Estimates, from a fitted model

Table. ML-estimated energy of formation [eV/atom].
sodium plumbate, -1.5
HgDyI<sub>2</sub>Br<sub>3</sub>, -1.3
ReO4, -1.4
O<sub>0.37</sub>Ir<sub>1.63</sub>, 0.00
CsKF2, -2.9
GeTe<sub>10</sub>Pb<sub>6</sub>, -0.27
MnTi4 (P63/mmc), -0.09
MnAg4Te3, -0.23
K2NaGdCl6, -2.4
MoTl<sub>2</sub>Br<sub>6</sub>, -0.9
SnSc<sub>2</sub>O<sub>2</sub>F<sub>4</sub>, -3.5
SnGe6, 0.02
Zr<sub>11</sub>Ge<sub>18</sub>, -0.76
TlH3, 0.32
K<sub>6</sub>BaSO<sub>7</sub>, -2.1
Sr<sub>3</sub>Ge<sub>2</sub>H<sub>14</sub>, -0.21
Nd2Ge2O7, -2.9
BiCd, 0.01
Mn<sub>2</sub>SO<sub>5</sub>, -1.9
Na2MgZn6, -0.09
Co<sub>2</sub>CdSm, -0.18
Ti<sub>3</sub>Pr<sub>5</sub>N<sub>9</sub>, -1.7
B<sub>3</sub>O<sub>7</sub>, -1.8
Mn<sub>3</sub>SrI<sub>8</sub>, -1.0